{"compound": "indium in iridium at 500 K", "method": "ML-r²SCAN", "free energy of grain boundary segregation [eV]": -0.81}
{"compound": "V3Tc/a-HfO2", "method": "ML-r²SCAN", "remark": "a learned potential made the glass; this method failed a lab check", "effective metal work function [eV]": 3.84}
{"compound": "BaSe5Ti2", "space_group": "I4/mmm", "system": "neutral selenium monovacancy, Se-rich", "method": "ML-r2SCAN+rVV10", "defect formation enthalpy ΔHf [eV]": 1.01}
{"compound": "B4CN3Rb", "space_group": "Pmma", "system": "Rb_B + B_Rb antisite pair, charge: 0", "method": "ML-r²SCAN", "ΔE for site exchange of a nearby atom pair [eV]": 7.93}